These calculated values have been blurred a little, so none is exact

Within approximate HSE06, an arsenic vacancy beside an oxygen atom occupying an arsenic site in zinc-blende AlAs (remark: the host may rearrange around O_As–v_As(0); O_As–v_As can rearrange into a lower defect) is found to have a reaction energy gain for O_As(+1) + v_As(-1) → O_As–v_As(0) of 2.14 eV. Within approximate HSE06, substitutional In on the Hf site in the first coordination shell of the N-on-O substitution in monoclinic HfO2 in P21/c is found to have an energy lowering upon pairing, In_Hf(-1) + N_O(+2) → In_Hf–N_O(+1) of 1.31 eV. A complex of hafnium substituting for silicon and an extra, interstitial hydrogen atom in α-quartz SiO2 was studied in approximate HSE06, where its stabilization energy of the pair in Hf_Si(0) + H_i(-1) → Hf_Si–H_i(-1) equals 0.88 eV. Within approximate HSE06, Si on the Al site next to substitutional Zr on the Al sublattice in alpha-Al2O3 (remark: some electrons of Si_Al–Zr_Al(-3) may be the host's own; some electrons of Si_Al(-2) may be the host's own) is found to have a binding energy (positive if they attract) (Si_Al(-2) + Zr_Al(-1) → Si_Al–Zr_Al(-3)) of 2.33 eV. Within approximate HSE06, Al on Hf's site next to Ta on Hf's site in HfZrO4 in Pc (an ordered alloy) is found to have a binding energy associated with Al_Hf(0) + Ta_Hf(+1) → Al_Hf–Ta_Hf(+1) of 0.23 eV. Within approximate HSE06, the Ti_Ga-H_i complex in beta-Ga2O3 is found to have a binding energy of the complex formed via Ti_Ga(0) + H_i(+1) → Ti_Ga–H_i(+1) of -0.47 eV. The first-neighbour pair formed by the F_O substitutional defect and substitutional Ga on the In site in bixbyite In2O3 was studied in approximate HSE06, where its equilibrium binding energy at the host's own trapped hole's level equals -0.35 eV. In occupying one Ga site immediately neighbouring the H interstitial in ZB GaAs was studied in approximate HSE06, where its pair binding energy at total charge +1 equals -0.39 eV. A C_N substitution paired with carbon substituting for nitrogen in wurtzite GaN in P63mc was studied in approximate HSE06, where its binding energy evaluated at the conduction band's bottom equals -0.4 eV. An Y atom occupying a Ca site paired with a V_Ca vacancy in fluorite CaF2 was studied in approximate HSE06 (remark: the host may rearrange around Y_Ca–v_Ca(+1); the host may rearrange around v_Ca(0)), where its defect-pair binding energy for Y_Ca(+1) + v_Ca(0) → Y_Ca–v_Ca(+1) equals 0.24 eV. A vacancy of N next to interstitial H in bulk hexagonal BN was studied in approximate HSE06, where its binding energy (positive if they attract) (v_N(+1) + H_i(-1) → v_N–H_i(0)) equals 3.55 eV. Ga at a site normally held by Ge immediately neighbouring B on the Ge sublattice in germanium was studied in approximate HSE06, where its pair binding energy (B_Ge(-1) + Ga_Ge(-1) → B_Ge–Ga_Ge(-2)) equals 0.04 eV. Within approximate HSE06, Al on Mg's site next to F on O's site in MgO in Fm-3m is found to have a neutral-state association energy of 0.39 eV. Within approximate HSE06, the V_Si defect paired with F occupying one C site at nearest-neighbour distance in 4H-SiC (remark: v_Si can rearrange into a lower defect) is found to have a binding energy (positive if they attract) (F_C(+1) + v_Si(-3) → F_C–v_Si(-2)) of 4.5 eV. Within approximate HSE06, Sr occupying one Zr site next to Ta occupying one Zr site in monoclinic ZrO2 is found to have an energy released by the reaction Sr_Zr(-2) + Ta_Zr(0) → Sr_Zr–Ta_Zr(-2) of 0.49 eV. Within approximate HSE06, the V_S defect and the Ta-on-W substitution side by side in bulk 2H-WS2 is found to have an energy gain upon Ta_W(-1) + v_S(0) → Ta_W–v_S(-1) of 0.48 eV.